Machine-learning estimates for known or invented materials (not simulated directly):

1. HfZr8Nb2Ni6C6 (P4/mmm): ML-r2SCAN resistivity times mean free path along worst axis 38.7 ×10⁻¹⁶ Ω m²
2. Mg2Ga2S5 (P-3m1): ML-r2SCAN+rVV10 shifted to the HSE06 gap refractive index at 589 nm 2.40
3. La3Zn5Co7Ge12Pd6 (R-3m): ML-r2SCAN interband ε2 (1 eV) 29.4
4. La2AuN3 (Immm): ML-r2SCAN least unscreened plasma energy over polarisations 0.63 eV